formula, method, remark, work of separation (WoS) [J/m^2]
CoAl(110)–tetragonal zirconia-type ZrO2(001) interface, ML-r²SCAN+rVV10, this method failed a lab check, 1.4
Ca(001)–β-gallia-type Ga2O3(010) interface, ML-r²SCAN+rVV10, this method failed a lab check, 2.7
Zn(0001)–BeAl2O4(101) interface, ML-r²SCAN+rVV10, this method failed a lab check, 0.8
Ti(0001)–TiO2-terminated SrTiO3(001) interface, ML-r²SCAN+rVV10, this method failed a lab check, 3.2
Pd(111) on CaTiO3(001) (orthorhombic perovskite structure), ML-r²SCAN+rVV10, this method failed a lab check, 1.1
Li(110) on ZnWO4(010) (wolframite structure), ML-r²SCAN+rVV10, this method failed a lab check, 1.6
Na(110)–Pd2Si(0001) interface, ML-r²SCAN+rVV10, this method failed a lab check, 1.5
La(001) on RuO2(101) (rutile structure), ML-r²SCAN+rVV10, this method failed a lab check, 4.7
RuAl(110)–VN(110) interface, ML-r²SCAN+rVV10, this method failed a lab check, 3.8
V(110) on Nb2O5(111) (B-type pentoxide structure), ML-r²SCAN+rVV10, this method failed a lab check, 3.2
Os(0001)–Al-terminated Nb2AlC(0001) interface, ML-r²SCAN+rVV10, this method failed a lab check, 4.9
Mo(110)–BaO-terminated BaZrO3(001) interface, ML-r²SCAN+rVV10, this method failed a lab check, 0.9
Re(0001)–BaO-terminated BaZrO3(001) interface, ML-r²SCAN+rVV10, this method failed a lab check, 0.9
Co(0001)–Ta-terminated Ta2B(001) interface, ML-r²SCAN+rVV10, this method failed a lab check, 5.1
Na(110)–C49-type TiSi2(010) interface, ML-r²SCAN+rVV10, this method failed a lab check, 1.1
Cr(110) on Si3N4(10−10) (α-silicon nitride structure), ML-r²SCAN+rVV10, this method failed a lab check, 3.2